{"compound": "RaHg18Zn17Se36", "space_group": "P-4m2", "method": "ML-HSEsol", "estimated energy band gap [eV]": 0.9}